Learned estimates of DFT results (not first-principles results)

We ran ML-r2SCAN+rVV10 on C4H3Cl4O4Rb (P-1) and found that its predicted band gap is 4.7 eV.

When Sr7Bi2SbO2 (I4/mmm) is calculated with ML-r2SCAN+rVV10, the plasma frequency is 1.9 eV.

When a-N56B22C16O6 (ρ = 2.336 g/cm³) is calculated with ML-r²SCAN (remark: a learned potential made the glass), the static dielectric constant is 6.1.

We ran ML-r2SCAN+rVV10, averaged at 300 K on Sr(ClO4)2 (F-43m) and found that its mean hole mass is 8 mₑ.

When I4/mmm Bi2O2Se(101) on Fm-3m MgO(100) is calculated with ML-r2SCAN+rVV10 (remark: this method failed a lab check), the work of separation is 0.5 J/m².

We ran ML-r2SCAN with HSE06 band edges on ErH2/AlGaAs2(110) (remark: this method failed a lab check; 4f levels left out) and found that its electron barrier is 0.7 eV.

When V on Ni's site in Ta2Ni3S8 (Pbam) is calculated with ML-r2SCAN with HSE06 band edges (remark: further charges may be stable), the transition level above valence band (+1/0) is 0.8 eV.

We ran ML-r²SCAN on the (101) surface of GdC2 (I4/mmm) and found that its work function is 2.4 eV.

When CNi (Pmma) is calculated with ML-r²SCAN, the plasma frequency is 4.4 eV.

When L21 HoCu2In(110) surface is calculated with ML-PBEsol, the work function is 3.7 eV.

We ran ML-r2SCAN+rVV10 on BeZnGe2As4(102) surface (I-4) and found that its surface energy is 1.0 J/m².

When La7Fe8BiO24 (P21) is calculated with ML-r²SCAN, the bulk modulus is 163 GPa.

When RhCu3(112) surface (I4/mmm) is calculated with ML-r²SCAN, the adsorption energy of C by r2SCAN is 2.3 eV.

When amorphous Ti86Bi14 oxide is calculated with ML-r2SCAN+rVV10 (remark: a learned potential made the glass), the Young's modulus is 111 GPa.

When amorphous Al42W25Ge25In8 oxide is calculated with ML-r2SCAN+rVV10 (remark: a learned potential made the glass), the Young's modulus is 69 GPa.

When an interstitial hydrogen atom in CaAgP (P63/mmc) (at the chemical potential limit most favorable to the defect) is calculated with ML-r2SCAN with HSE06 band edges (remark: further charges may be stable), the formation energy with Fermi level in mid gap is 0.9 eV.